Approximate values from a learned model (not first-principles results).

When LaPt2Sn in P6_222 is calculated with ML-r2SCAN meta-GGA, the α_V/3 at 300 K is 11.1 ppm/K.

When RbMgScWO6 in P2_1 is calculated with ML-r²SCAN, quasi-harmonic to first order, the α_V/3 at 300 K (r2SCAN) is 11.5 ppm/K.

When Gd2ZrTiZn5Co2 in R3m is calculated with ML-r²SCAN, quasi-harmonic to first order, the α_V/3 at 300 K (r2SCAN) is 12.6 ppm/K.

When Hf2S5 in P4_2/nmc is calculated with ML-r²SCAN, quasi-harmonic to first order, the α_V/3 at 300 K (r2SCAN) is 10.3 ppm/K.

When Ca2LaRhO6 in P2_1/c is calculated with ML-r²SCAN, quasi-harmonic to first order, the α_V/3 at 300 K (r2SCAN) is 8.4 ppm/K.

When MgHf3N4 in Pm-3m is calculated with ML-r²SCAN, quasi-harmonic to first order, the α_V/3 at 300 K (r2SCAN) is 6.7 ppm/K.

We ran ML-r²SCAN, quasi-harmonic to first order on BaSr2Pd9 in R-3m and found that its α_V/3 at 300 K (r2SCAN) is 13.5 ppm/K.

We ran ML-r²SCAN, quasi-harmonic to first order on Al2TaSi2 in P1 and found that its α_V/3 at 300 K (r2SCAN) is 8.7 ppm/K.

We ran ML-r²SCAN, quasi-harmonic to first order on BaAu4In3 in P4/mmm and found that its α_V/3 at 300 K (r2SCAN) is 19.4 ppm/K.

When TiSb14MoO28 in C2 is calculated with ML-r²SCAN, quasi-harmonic to first order, the α_V/3 at 300 K (r2SCAN) is 10.7 ppm/K.

When Cs11GdSb3AsO17 in P-1 is calculated with ML-r²SCAN, quasi-harmonic to first order, the α_V/3 at 300 K (r2SCAN) is 19.0 ppm/K.

We ran ML-r²SCAN+rVV10 on ordered Mg0.5Cd0.5S in R3m and found that its α_V/3 at 300 K is 4.1 ppm/K.

We ran ML-r²SCAN, quasi-harmonic to first order on MoSn2O6 in Pbcn and found that its α_V/3 at 300 K (r2SCAN) is 4.5 ppm/K.

We ran ML-r²SCAN+rVV10, quasi-harmonic to first order on La2PrTe in P63/mmc and found that its α_V/3 at 300 K (r2SCAN) is 11.1 ppm/K.

When vaterite-type TbBO3 in C2/c is calculated with ML-r²SCAN, quasi-harmonic to first order, the α_V/3 at 300 K (r2SCAN) is 6.7 ppm/K.

We ran ML-r²SCAN, quasi-harmonic to first order on Ca4Mg3Ga5Cu3Rh12 in R3 and found that its α_V/3 at 300 K (r2SCAN) is 10.9 ppm/K.

When Ti3AsTe3 in P63/m is calculated with ML-r²SCAN, quasi-harmonic to first order, the α_V/3 at 300 K (r2SCAN) is 12.4 ppm/K.

We ran ML-r2SCAN meta-GGA on Ca2V2O7 in C2/c and found that its α_V/3 at 300 K is 4.7 ppm/K.

When ScFeCoSi2 in I-4m2 is calculated with ML-r2SCAN meta-GGA, the α_V/3 at 300 K is 8.3 ppm/K.

When MgSc2O4 in I4_1/a is calculated with ML-r²SCAN+U, the α_V/3 at 300 K is 6.6 ppm/K.

When HoIn in Pm-3m is calculated with ML-r²SCAN, quasi-harmonic to first order, the α_V/3 at 300 K (r2SCAN) is 15.1 ppm/K.

We ran ML-r2SCAN meta-GGA on NH4PO2N2H4 in P21/c and found that its α_V/3 at 300 K is 20.2 ppm/K.

We ran ML-r²SCAN, quasi-harmonic to first order on Sc8InSn2BiC2 in P31m and found that its α_V/3 at 300 K (r2SCAN) is 10.3 ppm/K.

When Zn2Sc2O5 in R3m is calculated with ML-r²SCAN, quasi-harmonic to first order, the α_V/3 at 300 K (r2SCAN) is 5.8 ppm/K.

When Gd6MoO12 in R-3 is calculated with ML-r2SCAN meta-GGA, the α_V/3 at 300 K is 8.9 ppm/K.

We ran ML-r²SCAN, quasi-harmonic to first order on Sr4ZnGePd3Pt3 in Pmm2 and found that its α_V/3 at 300 K (r2SCAN) is 13.4 ppm/K.

We ran ML-r2SCAN meta-GGA on BaAgSF in P4/nmm and found that its α_V/3 at 300 K is 21.4 ppm/K.

When TlNbO4 in Pbcn is calculated with ML-r2SCAN meta-GGA, the α_V/3 at 300 K is 6.2 ppm/K.

When TiAs in I4_1md is calculated with ML-r2SCAN meta-GGA, the α_V/3 at 300 K is 9.0 ppm/K.

We ran ML-r2SCAN meta-GGA on ordered Ti0.5Zr0.5N in P4/mmm and found that its α_V/3 at 300 K is 8.0 ppm/K.

We ran ML-r²SCAN, quasi-harmonic to first order on MgTi2Fe8Ga in R3m and found that its α_V/3 at 300 K (r2SCAN) is 11.1 ppm/K.

We ran ML-r²SCAN, quasi-harmonic to first order on Ta3OsRuW3 in Pmmm and found that its α_V/3 at 300 K (r2SCAN) is 5.2 ppm/K.